{"formula": "xenotime TbPO4", "case": "Hf atom occupying a Tb lattice site", "xc": "ML-r2SCAN with HSE06 band edges", "remark": "further charges may be stable; 4f levels left out", "(0/−1) CTL above the VBM [eV]": 7.6}
{"formula": "mullite-type Bi2Al4O9", "case": "Pb atom occupying a Bi lattice site", "xc": "ML-DFT-HSE06", "remark": "further charges may be stable", "(0/−1) CTL above the VBM [eV]": 1.1}
{"formula": "Nb2Se9", "sg": "P-1, No. 2", "case": "Sb atom occupying a Se lattice site", "xc": "ML-DFT-HSE06", "remark": "further charges may be stable", "(0/−1) CTL above the VBM [eV]": 0.7}
{"formula": "MgSnAs2", "sg": "I-42d, No. 122", "case": "As monovacancy", "xc": "ML-r2SCAN+rVV10 with HSE06 band edges", "remark": "further charges may be stable", "(0/−1) CTL above the VBM [eV]": 0.8}
{"formula": "LaInGeS4", "sg": "P21", "case": "Fe on Ge's site", "xc": "ML-r2SCAN+rVV10 with HSE06 band edges", "remark": "further charges may be stable", "(0/−1) CTL above the VBM [eV]": 0.4}
{"formula": "Mg2HfO4", "sg": "C2/m", "case": "Nb on Hf's site", "xc": "ML-r2SCAN with HSE06 band edges", "remark": "further charges may be stable", "(0/−1) CTL above the VBM [eV]": 4.9}
{"formula": "SrIn2O4", "sg": "P21/m, No. 11", "case": "O self-interstitial", "xc": "ML-r2SCAN with HSE06 band edges", "remark": "further charges may be stable", "(0/−1) CTL above the VBM [eV]": 2.5}
{"formula": "CsK2NbO4", "sg": "P21, No. 4", "case": "Cs monovacancy", "xc": "ML-r2SCAN with HSE06 band edges", "remark": "further charges may be stable", "(0/−1) CTL above the VBM [eV]": 1.5}
{"formula": "Np2Fe8Bi3P21", "sg": "P-1", "case": "O on P's site", "xc": "ML-DFT-HSE06", "remark": "further charges may be stable", "(0/−1) CTL above the VBM [eV]": 0.9}
{"formula": "Sr2SnO4", "sg": "I4/mmm, No. 139", "case": "vanadium atom occupying a Sn lattice site", "xc": "ML-DFT-HSE06", "remark": "further charges may be stable", "(0/−1) CTL above the VBM [eV]": 3.2}
{"formula": "KPF6", "sg": "R-3m", "case": "Si on P's site", "xc": "ML-r2SCAN with HSE06 band edges", "remark": "further charges may be stable", "(0/−1) CTL above the VBM [eV]": 4.0}
{"formula": "tetragonal double perovskite Sr2GaSbO6", "case": "W atom occupying a Sb lattice site", "xc": "ML-r2SCAN with HSE06 band edges", "remark": "further charges may be stable", "(0/−1) CTL above the VBM [eV]": 3.7}
{"formula": "Zn2MnWO6", "sg": "P21/c, No. 14", "case": "Li atom occupying a Zn lattice site", "xc": "ML-r2SCAN with HSE06 band edges", "remark": "further charges may be stable", "(0/−1) CTL above the VBM [eV]": 0.6}
{"formula": "Nb3VO10", "sg": "P-4, No. 81", "case": "Si atom occupying a vanadium lattice site", "xc": "ML-DD-RSH-CAM", "remark": "further charges may be stable", "(0/−1) CTL above the VBM [eV]": 1.6}
{"formula": "Tl3Sc5O12", "sg": "R-3, No. 148", "case": "O self-interstitial", "xc": "ML-DD-RSH-CAM", "remark": "further charges may be stable", "(0/−1) CTL above the VBM [eV]": 2.8}
{"formula": "RhF3", "sg": "R-3c, No. 167", "case": "S atom occupying a F lattice site", "xc": "ML-DFT-HSE06", "remark": "further charges may be stable", "(0/−1) CTL above the VBM [eV]": 2.8}